Properties predicted by machine learning for possibly hypothetical materials:

We ran ML-r²SCAN+rVV10 on Fd-3m MgAl<sub>2</sub>O<sub>4</sub> (110)/I-42m Cu<sub>2</sub>CdGeSe<sub>4</sub> (001) (remark: this method failed a lab check) and found that its work of separation per unit area is 0.64 J m-2. We ran ML-r²SCAN+rVV10 with HSE06 band edges on a substitutional C impurity at the Bi site (C<sub>Bi</sub>) in intermetallic Fr<sub>2</sub>LiAlBi<sub>2</sub> (space group Ibam, No. 72) (at the chemical potential limit most favorable to the defect) (remark: further charges may be stable) and found that its defect formation energy with E<sub>F</sub> halfway between the VBM and CBM is 3.31 eV. We ran ML-DFT-r2SCAN on amorphous tin gallium zirconium oxide (Ga/(Sn+Ga+Zr) = 0.24, Zr/(Sn+Ga+Zr) = 0.14) (remark: a learned potential made the glass) and found that its static relative permittivity ε<sub>r</sub> is 14.9. We ran ML-r²SCAN with HSE06 band edges on ZrB12 on Ge(001) (remark: this method failed a lab check) and found that its n-SBH is 0.50 eV. When Cs<sub>8</sub>Cu<sub>16</sub>IrV<sub>7</sub>As<sub>32</sub> (space group P1, No. 1) is calculated with ML-r²SCAN+rVV10, the incompressibility is 35.3 GPa. When ordered TaSi<sub>0.5</sub>Ge<sub>1.5</sub> (space group P-4m2, No. 115) is calculated with ML-DFT-r2SCAN, the rigidity modulus is 120 GPa. When amorphous Sb61Te26In13 is calculated with ML-r²SCAN with HSE06's shift (remark: a learned potential made the glass; this method failed a lab check), the estimated Tauc bandgap E<sub>g</sub> is 0.27 eV. We ran ML-r²SCAN+rVV10 on Fm-3m Ag (111)/F-43m ZnTe (110) (remark: this method failed a lab check) and found that its work of separation per unit area is 0.81 J m-2. We ran ML-DFT-r2SCAN on Si on N's site in BN (space group P63/mmc) (remark: further charges may be stable) and found that its E(0/+) - E<sub>VBM</sub> is 2.11 eV. We ran ML-r²SCAN+rVV10 with HSE06 band edges on Pnna GeAsSe (001) with a Pm-3n Mo<sub>3</sub>Ge (100) overlayer, lattice match 2 (remark: this method failed a lab check) and found that its n-SBH is 1.31 eV. When amorphous SiTaON (25.9 at.% Si, 10.1 at.% Ta, 38.4 at.% O and 25.6 at.% N) is calculated with an ML model of a learned potential, the density ρ is 4.27 g/cm^3. When the manganese tin telluride MnSn<sub>4</sub>Te<sub>5</sub> (space group I4, No. 79) is calculated with ML-r²SCAN+rVV10 (remark: without LO-TO splitting), the highest optical phonon frequency at Γ is 137 1/cm. We ran ML-r²SCAN with HSE06's shift on amorphous SiBaON (36.4 at.% Si, 6.4 at.% Ba, 13.2 at.% O and 44 at.% N) (remark: a learned potential made the glass; this method failed a lab check) and found that its estimated Tauc bandgap E<sub>g</sub> is 4.40 eV. When ScGe (space group Pnma) is calculated with ML-DFT-r2SCAN, the room-temperature resistivity is 25.1 uOhm cm. We ran ML-DD-RSH-CAM on a substitutional N impurity at the As site (N<sub>As</sub>) in SrMgAs<sub>2</sub>O<sub>7</sub> (space group Pc, No. 7) (remark: further charges may be stable) and found that its E(0/+) - E<sub>VBM</sub> is 3.51 eV. We ran ML-DFT-r2SCAN on amorphous Ta62Ga38 oxide (remark: a learned potential made the glass) and found that its static relative permittivity ε<sub>r</sub> is 14.2. When the (010) surface of BiCuTiO4 (space group Pca21) (from the bulk band edges) is calculated with ML-DFT-r2SCAN, the IP is 4.75 eV. We ran ML-r²SCAN+rVV10 on RbK2InAs2 (space group Ibam) (temperature: 300) and found that its mean κ<sub>lat</sub> at 300 K with no phonon–isotope scattering (r2SCAN phonon BTE) is 0.85 W/m·K. When Pm-3m NdCd(110) on Fm-3m Cs2PbCl6(100) is calculated with ML-r²SCAN+rVV10 with HSE06 band edges (remark: this method failed a lab check; 4f levels left out), the n-SBH is 0.38 eV. We ran ML-DFT-r2SCAN on Gd3Os (space group Pnma) and found that its average linear thermal expansion coefficient at 300 K is 9.8 ×10⁻⁶ K⁻¹. We ran ML-r²SCAN+rVV10 on monolayer Bi2Te3 on As(01-12) and found that its unrelaxed work of separation W<sub>sep</sub> is 0.33 J m-2. We ran ML-r²SCAN+rVV10 with HSE06 band edges on F-43m CdS(110) on Pmc21 InGaN2(100) [wurtzite (11-20)] and found that its valence-band edge of CdS above that of InGaN<sub>2</sub> is -0.26 eV. When amorphous TaSiON (19.8 at.% Ta, 13.7 at.% Si, 45.9 at.% O and 20.6 at.% N) is calculated with an ML model of a learned potential, the density ρ is 5.62 g/cm^3. When a Nb-on-Li antisite defect (Nb<sub>Li</sub>) in lithium niobium oxide LiNbO<sub>3</sub> (space group Pnma, No. 62) (at the chemical potential limit most favorable to the defect) is calculated with ML-r²SCAN with HSE06 band edges (remark: further charges may be stable), the defect formation energy with E<sub>F</sub> halfway between the VBM and CBM is -2.72 eV.